Formula; Space group; Method; Remark; Result
BiLaSb; No. 129; ML-r2SCAN+rVV10; -; total magnetic moment per atom 0.000 μ_B/atom
LaGa₂(0001) [P6/mmm] on a Cu₂HgGeS₄(001) [I4̄2m] substrate; -; ML-r2SCAN+rVV10 with HSE06 band edges; this method failed a lab check; hole barrier height 0.66 eV
Sn₅Sr₂Te₁₂Zr₂; No. 12; ML-r2SCAN+rVV10; -; formation energy per atom including spin-orbit coupling -0.75 eV/atom
La9In4FeAg3S22; P63; ML-r2SCAN; -; maximum spin moment within an atomic sphere 3.46 Bohr magnetons